Estimates, from a fitted model

# ML-estimated Debye temperature Θ_D [K]; ML-estimated melting point [K]; ML-estimated formation enthalpy [eV/atom]
LuIrNi₄: 341 1879 -0.38
Ti3ZnGeH6C4: 505 1024 -0.38
NiFeP2O7: 528 1321 -2.16
Mn₀.₉Pd₀.₁Bi: 157 923 -0.11
Si₀.₄Ge₀.₆O₂: 443 1419 -2.42
Cu5HgAs: 230 955 0.01
BaBi₂O₄: 184 1151 -1.80
BaTi₂Sn₀.₉Al₈.₁: 416 1490 -0.39